ML-HSE06 predicts that strontium palladium carbide (Sr2PdC6) in P4/mmm, tetragonal has a static dielectric constant ε_0 of 11.4.
ML-r2SCAN predicts that the crystalline Pd3Mo/a-HfO2 interface, with 2 O/nm² at the interface (remark: a learned potential made the glass) has a W_sep (unrelaxed) of 2.43 J/m^2.
ML-r2SCAN+rVV10 predicts that amorphous Ni88Al12 oxide (remark: a learned potential made the glass) has a density of 5.35 g cm⁻³.
ML-r2SCAN predicts that amorphous Ge42P45Te13 (remark: a learned potential made the glass) has a low-frequency dielectric constant of 23.4.
an ML model of a learned potential predicts that a-Al17.8Si17.4Ti2.4Sc2O42.2N18.1 has a density of 2.86 g cm⁻³.
ML-r2SCAN+rVV10 with HSE06 band edges predicts that S on O's site in C20H14O2 in P-1 (remark: further charges may be stable) has a (0/+) donor level above the valence band of 0.25 eV.
ML-r2SCAN+rVV10 predicts that C10H17N3O6 in Cm, monoclinic has an average electron effective mass of 8.1 m_e.
ML-r2SCAN+rVV10 gives a-Al29.8Hf6.2Y2.7O61.2 (remark: a learned potential made the glass) an E of 152 GPa.
ML-r2SCAN gives the a-SiO2/a-HfO2 heterostructure with a ternary oxide interlayer of 75 cation% Ba and 25 cation% Ti (remark: a learned potential made the glass; this method failed a lab check; the HfO2 is largely crystalline) a ΔVt of -1.120 V.
ML-r2SCAN gives ordered Rb1.5Li0.5SeO4 in R-3, rhombohedral an average electron effective mass of 0.58 m_e.
ML-r2SCAN+rVV10 gives V3Ge(100) grown on SrGa2Te4(110), coincidence cell 2 (remark: this method failed a lab check) a work of separation W_sep of 1.94 J/m^2.
ML-r2SCAN gives a (100)-oriented surface of yttrium magnesium zirconium nitride (YMgZrN3) in Cmcm, orthorhombic an ionisation energy of 3.70 eV.
ML-r2SCAN+rVV10 gives LiSrLaAs2 in P63mc a G-modulus of 36.6 GPa.
ML-r2SCAN+rVV10 predicts that Fr3Nb3S2I12O in C2, monoclinic has an effective mass of a hole (m*_h) of 1.95 m_e.
ML-r2SCAN+rVV10 gives scandium yttrium antimonide (ScY2Sb3) in P-3m1, trigonal a bare plasma frequency ω_pl of 2.35 eV.
ML-HSE06 + SOC gives an AlAs1−xSbx (x = 0.875)/In0.1875Al0.8125As0.125Sb0.875 heterostructure, coherently strained to (110)-oriented AlAs (remark: this method failed a lab check) a valence band offset (first layer relative to the second layer) of -0.16 eV.
ML-r2SCAN+D3 predicts that amorphous As21Ga4Te75 (remark: a learned potential made the glass) has a formation energy E_f of 0.09 eV atom⁻¹.
ML-r2SCAN gives the intermetallic Sc3Cr3Sn(100) surface in Fd-3m, cubic a N adsorption energy (r2SCAN) of -3.11 eV.
ML-RPBE gives a (10-1)-oriented surface of iridium nickel silicide (IrNi7Si8) in P-1, triclinic an energy of hydrogen adsorption with the revised Perdew–Burke–Ernzerhof (RPBE) functional of -0.44 eV.
ML-r2SCAN gives TiOs deposited on AlGaAs2(001) an interface energy per unit area of 1.27 J/m^2.
ML-r2SCAN+rVV10 with HSE06 band edges predicts that Fm-3m TiC(100) on Imm2 SrSi6N8(100) (remark: this method failed a lab check) has a barrier height Φ_Bn of 2.22 eV.
ML-PBEsol gives a (001)-oriented surface of lithium titanium vanadium selenide (LiTiVSe4) in Cm, monoclinic a specific surface energy of 0.29 J/m^2.
ML-HSE06 + SOC gives an In0.5Ga0.5As0.75Sb0.25/InxAl1−xAs (x = 0.8125) heterostructure, coherently strained to (001)-oriented InP (remark: this method failed a lab check) a conduction band offset (second layer relative to the first layer) of 0.00 eV.
ML-r2SCAN+rVV10 gives the TaSe2/ML BiOI contact a W_ad (unrelaxed) of 0.24 J/m^2.
ML-r2SCAN+rVV10 predicts that the (001) surface of Cu2MgGeTe3S in Cm has an ionisation energy of 4.96 eV.
ML-r2SCAN+rVV10 with HSE06 band edges predicts that SrWO4(001) contacted by YGe(001) (remark: this method failed a lab check) has a barrier height Φ_Bn of 0.78 eV.
ML-r2SCAN gives Sn2GeSbAs in R-3m a predicted bandgap energy of 0.00 eV.
ML-r2SCAN+rVV10 predicts that the intermetallic NiNbSn2(02-21) surface in P-3m1, trigonal has a specific surface energy of 1.57 J/m^2.
ML-r2SCAN predicts that a (122)-oriented surface of platinum gold phosphide (Pt4Au5P) in Amm2, orthorhombic has a vacuum work function of 5.36 eV.
ML-r2SCAN+rVV10 gives Be3HgTe4 in I-42m a bulk modulus B_0 of 56 GPa.
ML-r2SCAN predicts that a (101)-oriented surface of zirconium boride (Zr5B6) in Cmmm, orthorhombic has a vacuum work function of 3.62 eV.
ML-r2SCAN gives the (100) surface of YGdS3 in Pnma (from the bulk band edges) an ionisation energy of 6.04 eV.